formula	space group	theory	bulk elastic modulus [GPa]
monoclinic Lu3Co6AgO13	P2/m	ML-r2SCAN meta-GGA	177